Cs2Mg2SnTe4 in C2/m, (40-1) surface, from the bulk band edges; ML-HSE06; ionization energy 4.10 eV
Ba3 Br1 Ga1 Se4 in Pnma, (201) slab, from the bulk band edges; ML-HSE06; ionization energy 5.22 eV
MgZn2CdTe4 in I-42m, (102) surface, from the bulk band edges; ML-r2SCAN+rVV10; ionization energy 5.59 eV
gallium vanadium oxide GaV3O9 in Cc, (001) slab, from the bulk band edges; ML-r2SCAN; ionization energy 8.55 eV
Ga2 Ir3 Sb3 Ti5 Zr2 in Cc, (010) slab, from the bulk band edges; ML-HSE06; ionization energy 4.38 eV
thallium uranium tin selenide Tl3USn2Se6 in C2/m, (111) slab, from the bulk band edges; ML-r2SCAN+rVV10; ionization energy 4.60 eV
NaHf3H3Pb3C2S12 in P2_1/c, (001) slab, from the bulk band edges; ML-r2SCAN+rVV10; ionization energy 5.64 eV
Lu6TaSe3Br3O7 in P-1, (010) surface, from the bulk band edges; ML-r2SCAN; ionization energy 6.18 eV
barium gold tin sulfide BaAu2SnS4 in P-62c, (11-22) slab, from the bulk band edges; ML-HSE06; ionization energy 5.81 eV
cesium thorium bromide Cs2ThBr6 in P-3m1, (10-14) slab, from the bulk band edges; ML-r2SCAN+rVV10; ionization energy 7.25 eV
copper gallium selenide CuGa3Se5 in C222, (110) slab, from the bulk band edges; ML-r2SCAN; ionization energy 5.34 eV
As1 Ru1 S1 in P6_3mc, (11-20) slab, from the bulk band edges; ML-HSE06; ionization energy 5.51 eV
Cl1 Cr1 H3 Rb1 in P2_1/c, (100) slab, from the bulk band edges; ML-HSE06; ionization energy 5.28 eV
strontium neptunium zirconium oxide Sr2NpZrO6 in C2/m, (010) slab, from the bulk band edges; ML-r2SCAN; ionization energy 3.61 eV
yttrium iron iodide Y6FeI10 in P-1, (001) slab, from the bulk band edges; ML-HSE06; ionization energy 4.22 eV
Sr5Sn2P6 in Pbam, (100) surface, from the bulk band edges; ML-r2SCAN+rVV10; ionization energy 2.94 eV